Surrogate-model predictions

[surrogate HSE06] monoclinic HfO2, +1 state of the interstitial B atom: migration enthalpy = 1.35 eV
[ML-estimated HSE06] 4H-SiC, Be on Si's site next to interstitial Li (remark: shallow levels aren't counted): thermodynamic charge transition level (0/-1) from the valence band = 0.49 eV